low-temperature Ru2Ge3, neutral germanium-site vacancy, Ge-rich limit
functional: ML-r²SCAN
formation energy: 2.62 eV

TiTa in Amm2, neutral titanium-site vacancy, Ti-rich limit
functional: ML-r²SCAN
formation energy: 2.50 eV

CaAgP in P63/mmc, neutral silver-site vacancy, Ag-rich limit
functional: ML-r²SCAN
formation energy: -0.05 eV

DyNiPtO4 in P4/mmm, neutral oxygen-site vacancy, O-rich limit
functional: ML-r²SCAN
formation energy: 2.61 eV

LaIrIn4 in Pmma, neutral La vacancy, La-rich
functional: ML-r²SCAN
formation energy: 2.97 eV

CrTa11N12 in R32, neutral nitrogen-site vacancy, N-rich limit
functional: ML-r²SCAN
formation energy: 2.46 eV

CuPd2AlSi2 in Pnma, neutral Cu vacancy, Cu-rich
functional: ML-r²SCAN
formation energy: 0.80 eV

La2Pt2Ge in C2/c, neutral lanthanum-site vacancy, La-rich limit
functional: ML-r²SCAN
formation energy: 3.10 eV

Sr2Ru2O7 in Fd-3m, neutral strontium-site vacancy, Sr-rich limit
functional: ML-r²SCAN
formation energy: 8.26 eV

Ba2CaP2 in Cmcm, neutral P vacancy, P-rich
functional: ML-r2SCAN+rVV10
formation energy: 3.39 eV

NaAlSi2C3 in P42/mmc, neutral Al vacancy, Al-rich
functional: ML-r²SCAN
formation energy: 3.91 eV

Mn2CCrN4 in Pmmn, neutral nitrogen-site vacancy, N-rich limit
functional: ML-r²SCAN
formation energy: 1.41 eV

Y3Se2 in R-3m, neutral Se vacancy, Se-rich
functional: ML-r2SCAN+rVV10
formation energy: 4.82 eV

Si7SnTe8 in Fm-3m, neutral Si vacancy, Si-rich
functional: ML-r2SCAN+rVV10
formation energy: -0.78 eV

Hf5Mo3O19 in P-1, neutral hafnium-site vacancy, Hf-rich limit
functional: ML-r²SCAN
formation energy: 14.70 eV

Sc2Ta6Ti2Zn19 in Pc, neutral Ta vacancy, Ta-rich
functional: ML-r²SCAN
formation energy: 2.18 eV

Pd4S in P-421c, neutral palladium-site vacancy, Pd-rich limit
functional: ML-r²SCAN
formation energy: 0.61 eV

NdVGaAs in Pnma, neutral As vacancy, As-rich
functional: ML-r²SCAN
formation energy: 3.94 eV

Ba2Sr6LaSnSbS11 in P-1, neutral S vacancy, S-rich
functional: ML-r2SCAN+rVV10
formation energy: 3.91 eV

HfNi2B4 in Immm, neutral hafnium-site vacancy, Hf-rich limit
functional: ML-r²SCAN
formation energy: 4.17 eV

OsAsSe in P21/c, neutral As vacancy, As-rich
functional: ML-r2SCAN+rVV10
formation energy: 4.04 eV

AuGaSi2In4 in I-42m, neutral gold-site vacancy, Au-rich limit
functional: ML-r²SCAN
formation energy: 1.15 eV

Sc2RhSi3 in P63/mmc, neutral Sc vacancy, Sc-rich
functional: ML-r²SCAN
formation energy: 3.77 eV

Cd2Ge3I8 in P21/m, neutral cadmium-site vacancy, Cd-rich limit
functional: ML-r2SCAN+rVV10
formation energy: 1.14 eV